Estimated by a model fitted to DFT

estimated HSE06 predicts that a complex of the Ni_i defect and one Nb atom in place of a host Zr atom at nearest-neighbour separation in baddeleyite (ZrO2) (remark: shallow levels aren't counted) has a transition level for +3/+2 relative to the VBM of 2.03 eV. ML-predicted HSE06 gives Li substituting for Hf paired with substitutional Ba on the Hf site at nearest-neighbour distance in monoclinic HfO2 (P21/c) (remark: shallow levels aren't counted) a transition level above valence band (0/-1) of 0.98 eV.